# Approximate values from a learned model (not simulated directly)

crystal; symmetry; functional; remark; result
amorphous 41.8SnO2–31.9ZnO–9.9In2O3–16.5SiO2 (mol%); -; ML-r2SCAN meta-GGA; a learned potential made the glass; dielectric constant κ (static) 13.1
TaInAg6XeF18; P-1; ML-r2SCAN meta-GGA; -; low-frequency dielectric constant 9.8